Machine-learning estimates, not calculations

When tetragonal FePt(101) on a cubic Co2MnSi(111) substrate is calculated with ML-predicted r2SCAN+rVV10, the work of separation per unit area is 3.91 J m⁻².
We ran ML-predicted r2SCAN+rVV10 on CsCl-type NdHg(111) on a monoclinic Ag2SiS3(001) substrate (remark: this method failed a lab check: work of separation) and found that its work of separation per unit area is 1.92 J m⁻².
When C2/m Nb2Se(001) on Pm-3n Mo3Ga(110) is calculated with ML-predicted r2SCAN+rVV10, the work of separation per unit area is 2.79 J m⁻².
We ran ML-predicted r2SCAN+rVV10 on hexagonal Hf5Al3N(10-10) on a L12 ScRh3(100) substrate and found that its work of separation per unit area is 5.63 J m⁻².
When P-3m1 Sc2C(0001) on Fm-3m LiF(100) is calculated with ML-predicted r2SCAN+rVV10 (remark: this method failed a lab check: work of separation), the work of separation per unit area is 0.59 J m⁻².
When monoclinic Co2Al9(001) on a bcc Nb(110) substrate is calculated with ML-predicted r2SCAN+rVV10, the work of separation per unit area is 3.94 J m⁻².
When trigonal CaZn2P2(0001) on a trigonal MgI2(0001) substrate is calculated with ML-predicted r2SCAN+rVV10, the work of separation per unit area is 0.3 J m⁻².
When rock-salt PaAs(100) on a MAX-phase Ti2AlN(0001) substrate is calculated with ML-predicted r2SCAN+rVV10, the work of separation per unit area is 3.19 J m⁻².
When orthorhombic IrSi(101) on a cubic LaTe(100) substrate is calculated with ML-predicted r2SCAN+rVV10, the work of separation per unit area is 1.95 J m⁻².
When fcc Au(100) on an orthorhombic AgCuS(010) substrate is calculated with ML-predicted r2SCAN+rVV10 (remark: this method failed a lab check: work of separation), the work of separation per unit area is 1.32 J m⁻².
We ran ML-predicted r2SCAN+rVV10 on cubic ScB12(100) on a cubic HfC(100) substrate and found that its work of separation per unit area is 3.17 J m⁻².
We ran ML-predicted r2SCAN+rVV10 on cubic Nb3Al2C(110) on an orthorhombic ScAlO3(100) substrate (remark: this method failed a lab check: work of separation) and found that its work of separation per unit area is 1.94 J m⁻².